Predictions of a model fitted to DFT for known or invented materials

We ran ML-r2SCAN+rVV10 on orthorhombic BaGeTe2 [Pmc21] (at 300 K) and found that its coherence contribution to lattice thermal conductivity in percent is 5.7. When rhombohedral iron cobalt fluoride FeCoF6 [R-3] (at 300 K) is calculated with ML-r2SCAN+U, the coherence contribution to lattice thermal conductivity in percent is 4.6. We ran ML-r2SCAN+rVV10 on cubic silver yttrium selenide AgY5Se8 [F-43m] (at 300 K) and found that its coherence contribution to lattice thermal conductivity in percent is 10.8. When monoclinic Mn3O16PbSi4SrW [C2] (at 300 K) is calculated with ML-r2SCAN, the coherence contribution to lattice thermal conductivity in percent is 33.3. When cubic bismuth aluminum oxide Bi3Al5O12 [Ia-3d] (at 300 K) is calculated with ML-r2SCAN, the coherence contribution to lattice thermal conductivity in percent is 43.0. When tetragonal magnesium hafnium tungsten oxide MgHfWO6 [P42nm] (at 300 K) is calculated with ML-r2SCAN, the coherence contribution to lattice thermal conductivity in percent is 9.2. When monoclinic Fr2Ge2HfO7 [C2/c] (at 300 K) is calculated with ML-r2SCAN, the coherence contribution to lattice thermal conductivity in percent is 13.5. When Ba2MnTiO6 [Fm-3m] (at 300 K) is calculated with ML-r2SCAN+U, the coherence contribution to lattice thermal conductivity in percent is 5.9. We ran ML-r2SCAN+rVV10 on orthorhombic manganese(VI) oxide [Ama2] (at 300 K) and found that its coherence contribution to lattice thermal conductivity in percent is 6.4. When orthorhombic manganese scandium gallium sulfide MnScGaS4 [Imma] (at 300 K) is calculated with ML-r2SCAN+rVV10, the coherence contribution to lattice thermal conductivity in percent is 4.7. When orthorhombic magnesium bismuth gallium sulfide Mg2BiGaS5 [Cmc21] (at 300 K) is calculated with ML-r2SCAN+rVV10, the coherence contribution to lattice thermal conductivity in percent is 12.3. When cubic barium radium strontium oxide BaRaSr6O8 [Pm-3m] (at 300 K) is calculated with ML-r2SCAN, the coherence contribution to lattice thermal conductivity in percent is 17.9. When MgIn2Te2Se2 [P1] (at 300 K) is calculated with ML-r2SCAN+rVV10, the coherence contribution to lattice thermal conductivity in percent is 1.0. When tetragonal ordered Mg0.6Hg0.4Se [I-4m2] (at 300 K) is calculated with ML-r2SCAN, the coherence contribution to lattice thermal conductivity in percent is 12.5. We ran ML-r2SCAN+U on monoclinic AsCa2CrO6 [P21/m] (at 300 K) and found that its coherence contribution to lattice thermal conductivity in percent is 10.3. We ran ML-r2SCAN+rVV10 on monoclinic potassium copper tantalum oxide K2CuTaO4 [P2/m] (at 300 K) and found that its coherence contribution to lattice thermal conductivity in percent is 11.7. When tetragonal ordered Cs0.5Rb0.5Ca2Mg2Cl9 [I41/a] (at 300 K) is calculated with ML-r2SCAN+U+rVV10, the coherence contribution to lattice thermal conductivity in percent is 50.7. When AgGaAl2S4 [I-42m] (at 300 K) is calculated with ML-r2SCAN, the coherence contribution to lattice thermal conductivity in percent is 4.3. When In3GaSb4 [P-43m] (at 300 K) is calculated with ML-r2SCAN, the coherence contribution to lattice thermal conductivity in percent is 1.0. We ran ML-r2SCAN on rhombohedral gadolinium erbium oxide Gd3ErO6 [R-3] (at 300 K) and found that its coherence contribution to lattice thermal conductivity in percent is 4.1. We ran ML-r2SCAN on rhombohedral cobalt palladium oxide CoPdO3 [R-3] (at 300 K) and found that its coherence contribution to lattice thermal conductivity in percent is 0.9. We ran ML-r2SCAN+rVV10 on tetragonal ordered Al0.0625In0.75Ga0.1875Sb0.25As0.75 [P4mm] (at 300 K) and found that its coherence contribution to lattice thermal conductivity in percent is 2.0. When orthorhombic strontium aluminum protactinium oxide Sr4AlPaO8 [Cmmm] (at 300 K) is calculated with ML-r2SCAN+U, the coherence contribution to lattice thermal conductivity in percent is 12.1. We ran ML-r2SCAN+rVV10 on monoclinic Be2Se2SiTe2 [P21/m] (at 300 K) and found that its coherence contribution to lattice thermal conductivity in percent is 0.8. When K3PaBr6 [P21/c] (at 300 K) is calculated with ML-r2SCAN+rVV10, the coherence contribution to lattice thermal conductivity in percent is 39.6. When FeIn2SO8 [Cmmm] (at 300 K) is calculated with ML-r2SCAN+U, the coherence contribution to lattice thermal conductivity in percent is 6.0. When orthorhombic rubidium beryllium rhodium selenide RbBeRhSe3 [Cmcm] (at 300 K) is calculated with ML-r2SCAN, the coherence contribution to lattice thermal conductivity in percent is 3.2. When tetragonal platinum titanium oxide PtTiO4 [I41md] (at 300 K) is calculated with ML-r2SCAN, the coherence contribution to lattice thermal conductivity in percent is 3.0. When trigonal ordered K0.5Na0.5ZnP [P-3m1] (at 300 K) is calculated with ML-r2SCAN, the coherence contribution to lattice thermal conductivity in percent is 2.8. When rhombohedral As3O9Y [R3] (at 300 K) is calculated with ML-r2SCAN, the coherence contribution to lattice thermal conductivity in percent is 31.8. We ran ML-r2SCAN+rVV10 on monoclinic AgErSeTe [P21] (at 300 K) and found that its coherence contribution to lattice thermal conductivity in percent is 15.6. When Sr2PtAsO6 [C2/m] (at 300 K) is calculated with ML-r2SCAN, the coherence contribution to lattice thermal conductivity in percent is 5.0.